Machine-learning estimates, not calculations

V(100) deposited on ZnRh2O4(100) by ML-r²SCAN+rVV10 (remark: this method failed a lab check: work of separation) -> work of separation 4.5 J m-2
Zn2PN3(100) deposited on Sr3V2O8(01-12) by ML-r²SCAN+rVV10 -> work of separation 1.1 J m-2
NbPd3(001) deposited on TiAl(101) by ML-r²SCAN+rVV10 -> work of separation 4.3 J m-2
bcc W(100) deposited on ZnAl2Se4(001) by ML-r²SCAN+rVV10 (remark: this method failed a lab check: work of separation) -> work of separation 2.4 J m-2
Pd(100) deposited on NbAs(001) by ML-r²SCAN+rVV10 -> work of separation 4.8 J m-2
TiAl3(101) deposited on K3Sb(10-11) by ML-r²SCAN+rVV10 (remark: this method failed a lab check: work of separation) -> work of separation 1 J m-2
InF3(10-14) deposited on Cs2TeCl6(110) by ML-r²SCAN+rVV10 -> work of separation 0.6 J m-2
P63/mmc Mg(10-10) on Fm-3m Ag(110) by ML-r²SCAN+rVV10 -> work of separation 1.8 J m-2